Values estimated by a neural network for materials that may not exist (not first-principles results):

ML-r2SCAN with HSE06 band edges run on WB2/β-Ga2O3(100) metal-semiconductor junction (remark: this method failed a lab check) finished: electron barrier = 0.3 eV
ML-DFT (r2SCAN) run on Ti3Ru3As2P (P-62m), (11-21) surface finished: surface energy = 1.5 J/m²
ML-DFT (r2SCAN) run on U2Zn4InSiRh8 (P3m1) finished: plasma frequency = 2.3 eV
ML-HSE06 + SOC run on interface of In0.25Al0.6875Ga0.0625N with GaN (substrate: GaN(10−10)) (remark: this method failed a lab check) finished: electron barrier from the first layer into the second = 0.0 eV
ML-r2SCAN with HSE06's shift run on amorphous In44Ga29W14Bi13 oxide (remark: a learned potential made the glass; this method failed a lab check) finished: estimated Tauc gap = 3.5 eV
ML-DFT (r2SCAN) run on In5 Mg6 Si1 (P-3m1, no. 164) finished: formation energy = -0.1 eV per atom
ML-r2SCAN+rVV10 with HSE06 band edges run on cubic HfW2(100) on monoclinic Cu2GeSe3(010) (remark: this method failed a lab check) finished: electron barrier = 0.0 eV
ML-DFT (r2SCAN) run on a-ZrO2 with an Al3Ca metal gate (remark: a learned potential made the glass; this method failed a lab check) finished: effective work function = 3.6 eV
ML-r2SCAN+rVV10 with HSE06 band edges run on cubic NaCl(100)/rhombohedral Ba3As2O8(0001) interface finished: valence offset (film less substrate) = -0.4 eV
ML-DFT (r2SCAN) run on Ba-Ni-Sn compound BaNi2Sn2 (P4/nmm, no. 129), (112)-oriented surface finished: surface energy = 0.8 J/m²
ML-r2SCAN+rVV10 run on NbMoSi (niobium molybdenum silicide) (Pnma, no. 62), (201)-oriented surface finished: work function = 4.4 eV
ML-DFT (r2SCAN) run on YCuO2 (yttrium copper oxide) (P21/m, no. 11) finished: electronic permittivity = 4.9
ML-r2SCAN with HSE06's shift run on amorphous As18Si19Te63 (remark: a learned potential made the glass; this method failed a lab check) finished: estimated Tauc gap = 0.9 eV
ML-r2SCAN+rVV10 run on hafnium tantalum boron oxynitride glass (Ta/(Hf+Ta+B) = 0.4, B/(Hf+Ta+B) = 0.11, N/(N+O) = 0.41) (remark: a learned potential made the glass) finished: Young's modulus = 147 GPa
an ML model of a dielectric-dependent hybrid + SOC run on interface of La0.5Bi0.5Al0.25Sc0.75O3 with AgNb0.25Sb0.75O3 (substrate: PbTiO3(001)) (remark: this method failed a lab check) finished: hole barrier from the first layer into the second = 0.4 eV
ML-r2SCAN with HSE06 band edges run on Ti3N4 (titanium nitride) (Pnma, no. 62), H interstitial, in the growth that favours it most (remark: further charges may be stable) finished: formation energy with Fermi level in mid gap = 0.5 eV
ML-r2SCAN+rVV10 run on MgAl2Se4 (magnesium aluminum selenide) (I-4, no. 82) finished: bulk modulus = 40 GPa
ML-r2SCAN with HSE06's shift run on amorphous 39.9Nb2O5·60.1ZrO2 (remark: a learned potential made the glass; this method failed a lab check) finished: estimated Tauc gap = 4.3 eV
ML-DFT (r2SCAN) run on GaF3 (gallium fluoride) (C2/m, no. 12) finished: hole mass = 10 m_e
ML-DFT (r2SCAN) run on In (I4/mmm, no. 139), dilute Sn solute finished: heat of solution from its element = 0.4 eV
ML-hybrid DFT (HSE06) run on CaLaAgTe3 (calcium lanthanum silver telluride) (P21/m, no. 11), Tm-for-Ca substitution (remark: further charges may be stable; 4f levels left out) finished: transition level above valence band (+1/0) = 1.2 eV
ML-DFT (r2SCAN) run on a-HfO2 with a BaTa metal gate (remark: a learned potential made the glass; this method failed a lab check) finished: effective work function = 3.3 eV
ML-DFT (r2SCAN) run on Ga in Al at 800 K finished: free energy of segregation to grain boundaries = -0.2 eV
ML-DFT (r2SCAN) run on ScIr2 on InGaAs2(110) finished: interface energy = 0.4 J/m²
ML-DFT (r2SCAN) run on Cu3 S3 Sn1 Te1 (Im-3m, no. 229) finished: bulk modulus = 74 GPa
ML-DFT (r2SCAN) run on Y4Hf3Ti2N10 (P-42m) finished: formation energy = -1.9 eV per atom
ML-hybrid DFT (HSE06) run on YCuTe2 (yttrium copper telluride) (P3m1, no. 156), Mg-for-Cu substitution (remark: further charges may be stable) finished: transition level above valence band (0/-1) = 1.3 eV
ML-r2SCAN+rVV10 run on tetragonal ZnAl2Te4(100)/tetragonal Cu2CdSiTe4(103) (remark: this method failed a lab check) finished: work of separation = 0.5 J/m²
an ML model of a learned potential run on Sr0.34Ta0.26Si0.25Al0.15O1.72 glass finished: density = 4.8 g/cm³
ML-DFT (r2SCAN) run on VRh4Cu3 (P-1) finished: estimated band gap = 0.0 eV
ML-HSE06 + SOC run on interface of In0.625Al0.375As0.9375Sb0.0625 with AlGaP (Al fraction 0.75) (substrate: InP(001)) (remark: this method failed a lab check) finished: hole barrier from the first layer into the second = 0.4 eV
ML-DFT (r2SCAN) run on Fe0.53Zr0.42P0.05 glass (remark: a learned potential made the glass) finished: density = 7.0 g/cm³